- monoclinic Ca2 Co2 In1 Mg3 (space group Cm): ML-DFT (r2SCAN) mean imaginary part of the interband dielectric function from 800 to 2500 nm 35.6
- tetragonal As1 Ba1 Bi1 Cu2 (space group P4/nmm): ML-r²SCAN+rVV10 mean imaginary part of the interband dielectric function from 800 to 2500 nm 15.0
- rhombohedral Ga8 Ni4 V1 (space group R-3m): ML-DFT (r2SCAN) mean imaginary part of the interband dielectric function from 800 to 2500 nm 37.7
- tetragonal Cu2 In1 Ti5 (space group I4/mmm): ML-DFT (r2SCAN) mean imaginary part of the interband dielectric function from 800 to 2500 nm 40.5
- tetragonal In9 La2 Mg1 (space group P4/mmm): ML-DFT (r2SCAN) mean imaginary part of the interband dielectric function from 800 to 2500 nm 66.0
- Sc3PdSi3 (space group C2/m): ML-DFT (r2SCAN) mean imaginary part of the interband dielectric function from 800 to 2500 nm 30.4
- orthorhombic Al1 Cr1 Si2 V4 (space group Immm): ML-DFT (r2SCAN) mean imaginary part of the interband dielectric function from 800 to 2500 nm 34.6
- orthorhombic Ga3 Mg2 Si1 (space group Pmma): ML-DFT (r2SCAN) mean imaginary part of the interband dielectric function from 800 to 2500 nm 56.3